None of the values below was calculated or measured; each is a machine-learned estimate of what the named method would yield. Some random noise has been added.

Method: ML-predicted r2SCAN+rVV10; property: relaxed separation work; structure: Ir(111) on tetragonal zirconia-type HfO2(101) with 1.3e15 H atoms per square centimetre trapped beneath the film (remark: this method failed a lab check: a work of adhesion's change between two substrates); value: 0.84 J/m2.
The relaxed work of separation (cost per unit area of detaching the film, with the impurity on the more favourable face) for the W(110)/B-ended ScB2(11-21) (aluminium diboride structure) interface after the addition of 8.4 O atoms per square nanometre (remark: this method has passed no lab check, and failed one on pairs that react), according to ML-predicted r2SCAN+rVV10, is 2.1 J/m².
Our ML-predicted r2SCAN estimate of the work of separation for an interface holding 0.33 ML of S between Au(111) and C40-type TaSi2(10-11) (remark: not checked against measurements) is 0.40 J/m².
Turning to W(110) bonded to Ta2C(01-11) (anti-CdI2 structure) with 8.0 atoms/nm² of O in between (remark: not checked against measurements), the ML-predicted r2SCAN separation energy per unit area (after relaxation, impurity kept on the side that minimizes the energy) amounts to 2.1 J/m².
